Machine-learning estimates, not calculations

Compound  Theory  Remark  W_sep [J/m2]
film of hexagonal Ti(0001) on hexagonal ZnS(10-10)  surrogate r2SCAN+rVV10  this method failed a lab check: work of separation  2.26